| formula | symmetry | system | theory | remark | result |
|---|---|---|---|---|---|
| HgPbS3 | P21/m | - | ML-r²SCAN+rVV10 | - | mean lattice thermal conductivity with one isotope of each element at 300 K by the Boltzmann equation in r2SCAN 0.84 W/(m K) |
| Al3Ta on amorphous Al2O3 | - | - | ML-r²SCAN | a learned potential made the glass | unrelaxed work of separation 1.57 J/m² |
| Y8W11O46 (yttrium tungsten oxide) | P2, no. 3 | - | ML-HSE06 | - | predicted band gap 2.36 eV |
| 3C-SiC(110)–Ga interface | - | - | ML-r²SCAN with HSE06 band edges | this method failed a lab check | electron barrier 0.74 eV |
| ZnGeAsP | Cc | Pt on Ge's site | ML-r²SCAN with HSE06 band edges | further charges may be stable | transition level above valence band (0/-1) 0.77 eV |
| amorphous Ti72Y18Hf10 oxide | - | - | ML-r²SCAN+rVV10 | a learned potential made the glass | density 4.83 g/cm³ |
| CuAlGeTe4 | I-4, no. 82 | - | ML-r²SCAN | - | mean lattice thermal conductivity with one isotope of each element at 300 K by the Boltzmann equation in r2SCAN 5.2 W/(m K) |
| amorphous Si56Al32P12 oxide | - | - | ML-r²SCAN+rVV10 | a learned potential made the glass | Young's modulus 73 GPa |
| barium tritelluride | Cmcm, no. 63 | interstitial Ba (Ba_{i}) diffusion, path: the easiest | ML-r²SCAN+rVV10 on a learned potential's paths | - | migration barrier 0.32 eV |
| Sr2ZnGe2OTe6 | P-42_1m, no. 113 | neutral vacancy on the Te sublattice, Te-rich | ML-r²SCAN | - | formation energy 1.06 eV |
| La2Al2Ge2C | C2/m, no. 12 | - | ML-r²SCAN | - | predicted band gap 0.00 eV |
| ScP | Pnma | Sc and P on each other's sites, charge: 0 | ML-r²SCAN | - | energy to exchange two nearby atoms 7.33 eV |
| Rb4RhO4 | I4/m | - | ML-r²SCAN+U | - | predicted band gap 1.31 eV |
| SrTiAl2Co4F18 | Pmmm, no. 47 | - | ML-r²SCAN+U | - | predicted band gap 1.73 eV |
| junction between AlxGa1−xSb (x = 0.3125) and AlAs1−xPx (x = 0.1875), pseudomorphic on GaAs(001) | - | - | ML-HSE06 + spin-orbit coupling | this method failed a lab check | electron barrier from the first layer into the second -0.09 eV |
| ZrAlGaNi2BRu2 | P4/nmm, no. 129 | - | ML-HSE06 | - | predicted band gap 0.00 eV |